Estimates for ideal, clean interfaces

Within ML-r2SCAN+rVV10, an Ag3Sn (100)/LiRhO2 (10-14) stack (remark: this method failed a lab check: work of separation) is found to have a work of separation of 1.43 J/m². Within ML-r2SCAN+rVV10, a cubic TaN (100)/CrSBr (001) stack (remark: this method failed a lab check: work of separation) is found to have a work of separation of 0.54 J/m². C2/m Pt3Si(11-1) on P63/mmc CrSb(0001) was studied in ML-r2SCAN+rVV10, where its work of separation equals 3.05 J/m². a Nb5N6 (0001)/TaN (11-20) (P-6m2) stack was studied in ML-r2SCAN+rVV10, where its work of separation equals 2.2 J/m². Within ML-r2SCAN+rVV10, Fm-3m Co(110) on I4/mcm Fe2B(211) is found to have a work of separation of 4.37 J/m². Within ML-r2SCAN+rVV10, a NbIr (100)/NaErS2 (0001) stack (remark: this method failed a lab check: work of separation) is found to have a work of separation of 1.4 J/m². Within ML-r2SCAN+rVV10, a Ti3AlC (100)/LaMg (100) stack is found to have a work of separation of 2.21 J/m². Within ML-r2SCAN+rVV10, an IrO2 (110)/TaP (101) stack is found to have a work of separation of 3.05 J/m². a ZrPtGe (100)/CrB (111) stack was studied in ML-r2SCAN+rVV10, where its work of separation equals 3.54 J/m². Within ML-r2SCAN+rVV10, Fm-3m Ca(111) on P63/mmc Nb2AlC(0001) is found to have a work of separation of 2.15 J/m². Within ML-r2SCAN+rVV10, a TaP (101)/Nb5Ge3 (101) stack is found to have a work of separation of 3.82 J/m². Within ML-r2SCAN+rVV10, a Ti5Te4 (110)/Li2Se (111) stack (remark: this method failed a lab check: work of separation) is found to have a work of separation of 0.4 J/m².